Estimates for ideal, clean interfaces

compound & method & remark & result \\
\hline
orthorhombic TiGe$_2$(010)/cubic AlSb(110) stack & ML-predicted r2SCAN+rVV10 & this method failed a lab check: work of separation & work of separation per unit area 1.13 J/m² \\
rhombohedral Al$_2$O$_3$(01$\bar{1}$2)/columbite MgNb$_2$O$_6$(010) stack & ML-predicted r2SCAN+rVV10 & - & work of separation per unit area 2.55 J/m² \\
hexagonal NdGa$_2$(0001)/cubic InP(110) stack & ML-predicted r2SCAN+rVV10 & this method failed a lab check: work of separation & work of separation per unit area 1.96 J/m² \\
rhombohedral GaF$_3$(01$\bar{1}$2)/SiO$_2$(001) [P4$_1$2$_1$2] stack & ML-predicted r2SCAN+rVV10 & - & work of separation per unit area 2.58 J/m² \\
cubic LaSn$_3$(111)/cubic V$_3$Ge(111) stack & ML-predicted r2SCAN+rVV10 & - & work of separation per unit area 2.89 J/m² \\
C2/c LiTa3O8(110) on R3m GeTe(11-20) & ML-predicted r2SCAN+rVV10 & - & work of separation per unit area 0.43 J/m² \\
hexagonal Ho(0001)/B2 VTc(100) stack & ML-predicted r2SCAN+rVV10 & - & work of separation per unit area 4.16 J/m² \\
tetragonal TiAlN$_2$(001) [rock salt (100)]/monoclinic ScNbO$_4$(110) stack & ML-predicted r2SCAN+rVV10 & this method failed a lab check: work of separation & work of separation per unit area 1.86 J/m² \\
AlB2-type YSi$_2$(11$\bar{2}$0)/trigonal TiSe$_2$(0001) stack & ML-predicted r2SCAN+rVV10 & - & work of separation per unit area 0.67 J/m² \\
cubic Ir(100)/rhombohedral KTbS$_2$(0001) stack & ML-predicted r2SCAN+rVV10 & this method failed a lab check: work of separation & work of separation per unit area 0.56 J/m² \\
Fm-3m Pd(111) on P42/mnm TaO2(100) & ML-predicted r2SCAN+rVV10 & - & work of separation per unit area 2.14 J/m² \\
cubic CoSi(100)/hexagonal Pd$_2$Ge(10$\bar{1}$0) stack & ML-predicted r2SCAN+rVV10 & - & work of separation per unit area 3.06 J/m² \\
hexagonal Mg(10$\bar{1}$0)/cubic Fe(110) stack & ML-predicted r2SCAN+rVV10 & - & work of separation per unit area 2.59 J/m² \\
cubic BAs(110)/SiC(110) [F$\bar{4}$3m] stack & ML-predicted r2SCAN+rVV10 & - & work of separation per unit area 2.36 J/m² \\
B2 TiRe(110)/tetragonal CrO$_2$(110) stack & ML-predicted r2SCAN+rVV10 & - & work of separation per unit area 4.26 J/m² \\
hexagonal YCu$_5$(11$\bar{2}$1)/hexagonal ScB$_2$(10$\bar{1}$1) stack & ML-predicted r2SCAN+rVV10 & - & work of separation per unit area 3.02 J/m² \\
ε-GaSe(0001)/rhombohedral AgScO$_2$(01$\bar{1}$2) stack & ML-predicted r2SCAN+rVV10 & - & work of separation per unit area 0.41 J/m² \\
Pd(111) on top of CoSi$_2$(110) & ML-predicted r2SCAN+rVV10 & this method has passed no lab check, and failed one on pairs that react & interface separation energy 4.24 J/m² \\
hexagonal Be(0001)/cubic CoSi$_2$(111) stack & ML-predicted r2SCAN+rVV10 & - & work of separation per unit area 2.79 J/m² \\
cubic ScSb(100)/cubic RbCl(100) stack & ML-predicted r2SCAN+rVV10 & this method failed a lab check: work of separation & work of separation per unit area 0.25 J/m² \\
P-3m1 TiTe2(0001) on Pm-3m YPt3(111) & ML-predicted r2SCAN+rVV10 & - & work of separation per unit area 1.37 J/m² \\
TmIn3(110)/LaCrO3(001) interface & ML-predicted r2SCAN+rVV10 & this method failed a lab check: work of separation & work of separation per unit area 1.73 J/m² \\
CsCl-type TmTl(110)/orthorhombic MgTe$_2$O$_5$(001) stack & ML-predicted r2SCAN+rVV10 & this method failed a lab check: work of separation & work of separation per unit area 2.29 J/m² \\
cubic CuI(110)/monoclinic As$_2$S$_3$(010) stack & ML-predicted r2SCAN+rVV10 & - & work of separation per unit area 0.33 J/m² \\
Pm-3m LuMg(110) on C2/m BaBiO3(111) & ML-predicted r2SCAN+rVV10 & this method failed a lab check: work of separation & work of separation per unit area 5.1 J/m² \\
hexagonal Mg(10$\bar{1}$0)/tetragonal Ba$_4$As$_2$O(001) stack & ML-predicted r2SCAN+rVV10 & this method failed a lab check: work of separation & work of separation per unit area 0.96 J/m² \\
cubic ScSb(100)/rhombohedral CuInO$_2$(11$\bar{2}$0) stack & ML-predicted r2SCAN+rVV10 & this method failed a lab check: work of separation & work of separation per unit area 1.4 J/m² \\
P-3m1 TiSe2(0001) on P-3m1 MgCl2(0001) & ML-predicted r2SCAN+rVV10 & this method failed a lab check: work of separation & work of separation per unit area 0.23 J/m² \\
TiO$_2$(110) [P4$_2$/mnm]/tetragonal ZnF$_2$(100) stack & ML-predicted r2SCAN+rVV10 & - & work of separation per unit area 0.99 J/m² \\
tetragonal CsN$_3$(112)/cubic LaP(100) stack & ML-predicted r2SCAN+rVV10 & - & work of separation per unit area 0.55 J/m² \\
hexagonal La(0001)/cubic TiIr$_3$(100) stack & ML-predicted r2SCAN+rVV10 & - & work of separation per unit area 4.2 J/m² \\
rhombohedral As(0001)/D03 LaMg$_3$(100) stack & ML-predicted r2SCAN+rVV10 & - & work of separation per unit area 1.55 J/m² \\